Estimates from a network trained on simulations (not first-principles results).

Calculations on MgBe7Si4Sn4N16 (space group Pc, monoclinic) with ML-r²SCAN yield a shear modulus of 126 GPa. Calculations on Yb2CuOsO6 (space group C2/m) with ML-r²SCAN yield a shear modulus of 53 GPa. With ML-r²SCAN, we obtain for CaY6Zr10Al6Rh2 (space group Cmc2_1, orthorhombic) a shear modulus of 40.6 GPa. With ML-r²SCAN, we obtain for YAl4Fe6Au (space group P63mc) a shear modulus of 67 GPa. With ML-r²SCAN, we obtain for Hf7TeS16 (space group P21) a shear modulus of 23.3 GPa. With ML-r2SCAN+rVV10, we obtain for Sc3Zn3In3Cu2Se13 (space group P2_1/m, monoclinic) a shear modulus of 24.6 GPa. With ML-r2SCAN+rVV10, we obtain for Ba3AgVS6 (space group R-3c, rhombohedral) a shear modulus of 20.8 GPa. With ML-r²SCAN, we obtain for SnAgI3 (space group C2/m, monoclinic) a shear modulus of 4.59 GPa. With ML-r²SCAN, we obtain for Pr4Mn2O5 (space group P-3m1, trigonal) a shear modulus of 58 GPa. Calculations on Ni2SnGe2 (space group P4/mbm, tetragonal) with ML-r²SCAN yield a shear modulus of 42.3 GPa. With ML-r2SCAN+rVV10, we obtain for SrLu2Hf4S12 (space group P-31m, trigonal) a shear modulus of 24.1 GPa. Calculations on Sc2NiGa8 (space group P4/mmm, tetragonal) with ML-r²SCAN yield a shear modulus of 45.9 GPa.